Estimated by a model fitted to DFT

Crystal & Case & Theory & Remark & Result \\
\hline
fluorite CaF2 & substitutional Sr on the Ca sublattice paired with a vacant F site & ML-estimated HSE06 & - & binding energy (positive if they attract) (Sr_Ca(+1) + v_F(+1) → Sr_Ca–v_F(+2)) -0.26 eV \\
4H-SiC & interstitial C next to interstitial K & ML-predicted HSE06 & shallow levels aren't counted & transition level above valence band (0/-1) 2.17 eV \\